| formula | space group | method | remark | predicted bandgap energy [eV] |
|---|---|---|---|---|
| MnRbTe2 | P2/m, monoclinic | ML-HSE06 | - | 0.00 |
| Li4Ge2Te6P2S5 | P21, monoclinic | ML-HSE06 | - | 1.70 |
| ordered Cs0.5K0.5FeBr4 | P-1, triclinic | ML-HSE06 | - | 3.07 |
| Ba2PI | R-3m, rhombohedral | ML-HSEsol | - | 1.88 |
| MgSe2 | Pna21, orthorhombic | ML-HSEsol | - | 2.46 |
| TiNaCs2F6 | C2/m, monoclinic | ML-HSE06 | - | 3.30 |
| AlPSe2S2 | P222, orthorhombic | ML-HSE06 | - | 2.78 |
| Pa2PrO6 | Immm, orthorhombic | ML-HSE06 | 4f levels left out | 0.00 |
| ordered Sc0.75In0.25N | Pm-3m, cubic | ML-GW (G0W0 from r²SCAN) | - | 1.27 |
| PtSe2Cl6 | P-1, triclinic | ML-HSE06 | - | 2.72 |
| HfNiO3 | R3c, rhombohedral | ML-HSE06 | - | 5.21 |
| KCe2Se6 | Immm | ML-HSE06 | - | 0.00 |